Surrogate-model predictions

## F-43m SiC(110) on P-3m1 Ag2BaS2(0001)
ML-estimated r²SCAN+rVV10 results
work of separation: 1.23 J/m²